NiHf₂Ag in Pmma by ML-r²SCAN -> spectral reflectance R(λ) at 650 nm 51.4 %